Output of a DFT surrogate for known or invented materials (not first-principles results):

ML-r2SCAN+rVV10 run on Ca(111)/Al-terminated Ti₂AlN(0001) (211 MAX type) interface (remark: this method failed a lab check) finished: W_sep = 1.75 J m-2
ML-r2SCAN+rVV10 run on Ir(001)/Pd₂Si(112̄1) (Fe2P type) interface (remark: this method failed a lab check) finished: W_sep = 4.36 J m-2
ML-r2SCAN+rVV10 run on Sr(111)/MgTiO₃(101̄4) (ilmenite type) interface (remark: this method failed a lab check) finished: W_sep = 1.20 J m-2
ML-r2SCAN+rVV10 run on Fe(110)/MgO(001) (rock salt type) interface (remark: this method failed a lab check) finished: W_sep = 0.95 J m-2
ML-r2SCAN+rVV10 run on Al(111)/TaN-terminated Ta₂N(101̄1) (ε-Fe2N type) interface (remark: this method failed a lab check) finished: W_sep = 2.37 J m-2
ML-r2SCAN+rVV10 run on V(110)/AlPO₄(101̄2) (berlinite type) interface (remark: this method failed a lab check) finished: W_sep = 1.77 J m-2
ML-r2SCAN+rVV10 run on Re(0001)/CaTiO₃(100) (orthorhombic perovskite type) interface (remark: this method failed a lab check) finished: W_sep = 1.48 J m-2
ML-r2SCAN+rVV10 run on Pb(001)/VN(001) (rock salt type) interface (remark: this method failed a lab check) finished: W_sep = 0.79 J m-2
ML-r2SCAN+rVV10 run on Ir(001)/ZnF₂(110) (rutile type) interface (remark: this method failed a lab check) finished: W_sep = 0.87 J m-2
ML-r2SCAN+rVV10 run on Na(110) on Sn-ended Ti2SnC(0001) (211 MAX structure) (remark: this method failed a lab check) finished: W_sep = 1.41 J m-2
ML-r2SCAN+rVV10 run on Na(110)/LaPO₄(001) (monazite type) interface (remark: this method failed a lab check) finished: W_sep = 0.53 J m-2
ML-r2SCAN+rVV10 run on Ru(0001)/TiB(101) (FeB type) interface (remark: this method failed a lab check) finished: W_sep = 4.84 J m-2
ML-r2SCAN+rVV10 run on Ir(001)/Ti-terminated Ti₂SC(0001) (211 MAX type) interface (remark: this method failed a lab check) finished: W_sep = 6.31 J m-2
ML-r2SCAN+rVV10 run on Y(0001)/TiO2-terminated SrTiO₃(001) (cubic perovskite type) interface (remark: this method failed a lab check) finished: W_sep = 3.03 J m-2
ML-r2SCAN+rVV10 run on Zr(0001) on La2SiO5(−101) (X1 oxyorthosilicate structure) (remark: this method failed a lab check) finished: W_sep = 1.64 J m-2
ML-r2SCAN+rVV10 run on Co(0001)/Al-terminated Ti₂AlN(0001) (211 MAX type) interface (remark: this method failed a lab check) finished: W_sep = 3.95 J m-2
ML-r2SCAN+rVV10 run on In(101) on LiYF4(112) (scheelite structure) (remark: this method failed a lab check) finished: W_sep = 0.28 J m-2
ML-r2SCAN+rVV10 run on Sb(0001)/WSi₂(110) (molybdenum disilicide type) interface (remark: this method failed a lab check) finished: W_sep = 1.22 J m-2
ML-r2SCAN+rVV10 run on NiAl(110)/LiCl(001) (rock salt type) interface (remark: this method failed a lab check) finished: W_sep = 0.25 J m-2
ML-r2SCAN+rVV10 run on RuAl(110)/Al-terminated Ti₃AlC₂(0001) (312 MAX type) interface (remark: this method failed a lab check) finished: W_sep = 3.97 J m-2
ML-r2SCAN+rVV10 run on Cu(001)/Ti-terminated Ti₅Si₃(101̄1) (Mn5Si3 type) interface (remark: this method failed a lab check) finished: W_sep = 3.40 J m-2
ML-r2SCAN+rVV10 run on Al3Sc(111) on MgO(001) (rock salt structure) (remark: this method failed a lab check) finished: W_sep = 0.63 J m-2
ML-r2SCAN+rVV10 run on Cr(110)/Mo₂B(101) (CuAl2 type) interface (remark: this method failed a lab check) finished: W_sep = 4.58 J m-2
ML-r2SCAN+rVV10 run on Sr(001)/Ta-terminated Ta₂B(001) (CuAl2 type) interface (remark: this method failed a lab check) finished: W_sep = 1.74 J m-2
ML-r2SCAN+rVV10 run on Pt₃Sn(111)/Ni₂Si(210) (Co2Si type) interface (remark: this method failed a lab check) finished: W_sep = 3.38 J m-2
ML-r2SCAN+rVV10 run on Pb(111)/Bi₂O₃(1̄01) (bismite type) interface (remark: this method failed a lab check) finished: W_sep = 0.40 J m-2
ML-r2SCAN+rVV10 run on Ba(110)/PbF₂(111) (fluorite type) interface (remark: this method failed a lab check) finished: W_sep = 1.43 J m-2
ML-r2SCAN+rVV10 run on Zn(0001)/B-terminated MgB₂(0001) (aluminium diboride type) interface (remark: this method failed a lab check) finished: W_sep = 2.26 J m-2
ML-r2SCAN+rVV10 run on Cr(110) on O-ended PdCoO2(0001) (delafossite structure) (remark: this method failed a lab check) finished: W_sep = 4.27 J m-2
ML-r2SCAN+rVV10 run on Be(0001)/MoB₂(011̄2) (rhombohedral MoB₂ type) interface (remark: this method failed a lab check) finished: W_sep = 3.27 J m-2
ML-r2SCAN+rVV10 run on Rh(111) on ZnAl2O4(001) (spinel structure) (remark: this method failed a lab check) finished: W_sep = 1.18 J m-2
ML-r2SCAN+rVV10 run on Zn(0001)/CoSi₂(111) (fluorite type) interface (remark: this method failed a lab check) finished: W_sep = 1.80 J m-2